Values estimated by a neural network for possibly hypothetical materials (not first-principles results):

ML-r²SCAN predicts that Sc3O3(PO4) [R3m] (remark: without LO-TO splitting) has a top zone-centre optical mode of 1071 cm-1.
ML-r2SCAN+rVV10 gives CaLaCuO2S [Cmcm] (remark: without LO-TO splitting) a top zone-centre optical mode of 537 cm-1.
ML-r²SCAN predicts that CoGaP2 [R3m] (remark: without LO-TO splitting) has a top zone-centre optical mode of 413 cm-1.
ML-r²SCAN predicts that Na2TiF5 [P21/c] (remark: without LO-TO splitting) has a top zone-centre optical mode of 582 cm-1.
ML-r²SCAN predicts that Zr15GeO32 [P1] (remark: without LO-TO splitting) has a top zone-centre optical mode of 772 cm-1.
ML-r²SCAN predicts that Nb6Fe16Si7 [Fm-3m] (remark: without LO-TO splitting) has a top zone-centre optical mode of 451 cm-1.
ML-r²SCAN gives Ca2CuMo4Br2O14 [P3221] (remark: without LO-TO splitting) a top zone-centre optical mode of 975 cm-1.
ML-PBEsol+U gives FeRu2O6 [Pmmn] (remark: without LO-TO splitting) a top zone-centre optical mode of 709 cm-1.